Surrogate-model predictions

4H-SiC [P63mc], Al_C-Mn_i pair | estimated HSE06 | binding energy (positive if they attract) (Fermi level at the conduction band's bottom) 0.49 eV
θ-Al2O3, La_Al-P_O complex | ML-HSE06 | pair binding energy at total charge -1 0.15 eV
hafnium oxide [Pca21], carbon at the hafnium position paired with interstitial vanadium | surrogate HSE06 hybrid DFT (remark: shallow levels aren't counted) | (-/+) defect level above the top of the valence band 3.82 eV